Estimates for ideal, clean interfaces

{"compound": "film of AlSb(110) on CdZnTe₂(100) [zincblende (110)]", "method": "ML-estimated r2SCAN+rVV10", "work of separation [J/m²]": 1.13}
{"compound": "film of LiZnP(110) on CuGaSe₂(101)", "method": "ML-estimated r2SCAN+rVV10", "work of separation [J/m²]": 0.66}
{"compound": "film of In(101) on NiSi(111)", "method": "ML-estimated r2SCAN+rVV10", "work of separation [J/m²]": 2.32}
{"compound": "film of TiN(100) on ScGe(111)", "method": "ML-estimated r2SCAN+rVV10", "work of separation [J/m²]": 1.17}
{"compound": "film of TbMg(100) on CuGaSe₂(110)", "method": "ML-estimated r2SCAN+rVV10", "remark": "this method failed a lab check: work of separation", "work of separation [J/m²]": 2.48}
{"compound": "film of YSi(111) on Ti₃AlN(110)", "method": "ML-estimated r2SCAN+rVV10", "work of separation [J/m²]": 2.8}
{"compound": "Pm-3m YPd3(110) on Pnma MoO3(100)", "method": "ML-estimated r2SCAN+rVV10", "remark": "this method failed a lab check: work of separation", "work of separation [J/m²]": 2.36}
{"compound": "HfSi₂(101)/AgMg(110) interface", "method": "ML-estimated r2SCAN+rVV10", "remark": "this method has passed no lab check, and failed one on pairs that react", "work of separation [J/m²]": 2.02}
{"compound": "film of Fe₄N(111) on Pd(111)", "method": "ML-estimated r2SCAN+rVV10", "work of separation [J/m²]": 4.89}
{"compound": "film of Nb₃Te(100) on WS₂(0001)", "method": "ML-estimated r2SCAN+rVV10", "remark": "this method failed a lab check: work of separation", "work of separation [J/m²]": 1.27}
{"compound": "KBr(001)/Al(111) interface", "method": "ML-estimated r2SCAN+rVV10", "remark": "this method failed a lab check: a work of adhesion's change between two substrates", "work of separation [J/m²]": 0.28}
{"compound": "CuPd(110) on TiSi2(010) (C49 structure)", "method": "ML-estimated r2SCAN+rVV10", "remark": "this method has passed no lab check, and failed one on pairs that react", "work of separation [J/m²]": 3.7}
{"compound": "film of Gd₂Sn₂O₇(110) on La₂Hf₂O₇(110)", "method": "ML-estimated r2SCAN+rVV10", "work of separation [J/m²]": 2.82}
{"compound": "film of Ag₃Sn(100) on YZn(110)", "method": "ML-estimated r2SCAN+rVV10", "work of separation [J/m²]": 2.11}
{"compound": "film of Ir₃Si₄(100) on Y₄C₅(100)", "method": "ML-estimated r2SCAN+rVV10", "work of separation [J/m²]": 2.47}
{"compound": "ZnO(112̄0)/Pd(001) interface", "method": "ML-estimated r2SCAN+rVV10", "remark": "this method failed a lab check: a work of adhesion's change between two substrates", "work of separation [J/m²]": 1.54}
{"compound": "film of CaCO₃(101̄4) on ZrS₂(0001)", "method": "ML-estimated r2SCAN+rVV10", "work of separation [J/m²]": 0.32}
{"compound": "P63/mcm Mn5Ge3(10-10) on F-43m NiMnSb(110)", "method": "ML-estimated r2SCAN+rVV10", "work of separation [J/m²]": 2.41}
{"compound": "film of ScAl₃(100) on NdS(100)", "method": "ML-estimated r2SCAN+rVV10", "work of separation [J/m²]": 1.75}
{"compound": "film of SnSe(010) [Cmcm] on InI(010)", "method": "ML-estimated r2SCAN+rVV10", "work of separation [J/m²]": 0.4}
{"compound": "film of ScPd₃(110) on V₂MoO₈(010)", "method": "ML-estimated r2SCAN+rVV10", "remark": "this method failed a lab check: work of separation", "work of separation [J/m²]": 3.02}
{"compound": "InTaO₄(010)/Os(0001) interface", "method": "ML-estimated r2SCAN+rVV10", "remark": "this method failed a lab check: a work of adhesion's change between two substrates", "work of separation [J/m²]": 1.86}
{"compound": "film of Zr₅Te₄(110) on Ba₃V₂O₈(011̄2)", "method": "ML-estimated r2SCAN+rVV10", "remark": "this method failed a lab check: work of separation", "work of separation [J/m²]": 0.96}
{"compound": "film of Cu₃Sn(100) on LaGaO₃(110)", "method": "ML-estimated r2SCAN+rVV10", "remark": "this method failed a lab check: work of separation", "work of separation [J/m²]": 0.75}
{"compound": "Fm-3m Al(110) on R-3m RbLaSe2(10-14)", "method": "ML-estimated r2SCAN+rVV10", "remark": "this method failed a lab check: work of separation", "work of separation [J/m²]": 0.5}
{"compound": "P4/nmm Ta2Se(001) on Fm-3m LaS(100)", "method": "ML-estimated r2SCAN+rVV10", "work of separation [J/m²]": 0.87}
{"compound": "film of AlInAs₂(001) [zincblende (100)] on t-ZrO₂(001)", "method": "ML-estimated r2SCAN+rVV10", "work of separation [J/m²]": 0.55}
{"compound": "film of SrNbO₃(010) on ThSe(100)", "method": "ML-estimated r2SCAN+rVV10", "work of separation [J/m²]": 2.33}
{"compound": "film of Sb₂Se₃(100) on CoCr₂O₄(110)", "method": "ML-estimated r2SCAN+rVV10", "work of separation [J/m²]": 0.89}
{"compound": "film of Ba₃SnO(100) on YB₁₂(110)", "method": "ML-estimated r2SCAN+rVV10", "work of separation [J/m²]": 1.89}
{"compound": "film of YSF(101̄0) on tetragonal PbTiO₃(100)", "method": "ML-estimated r2SCAN+rVV10", "work of separation [J/m²]": 0.55}
{"compound": "film of YSe(100) on Si(100)", "method": "ML-estimated r2SCAN+rVV10", "remark": "this method failed a lab check: work of separation", "work of separation [J/m²]": 1.7}